Learned estimates of DFT results for materials that may not exist (not calculations).

| Formula | Theory | Remark | Static dielectric constant |
|---|---|---|---|
| a-Ge₆₀Si₁₅Te₂₅ | ML-r²SCAN | a learned potential made the glass | 21.6 |